Machine-learning estimates.

an ML model of the study of a defect (r2SCAN+rVV10, against HSE06's band edges) run on ordered Cd₀.₂Zn₀.₈Te in P3m1, substitutional Li impurity at the Zn site (remark: further charges may be stable) finished: mid-gap defect formation energy in the most favourable chemical-potential limit = -0.3 eV
ML-DFT-r2SCAN run on YNi₂Te₃ in P2₁/m finished: free-carrier plasma frequency = 2.4 eV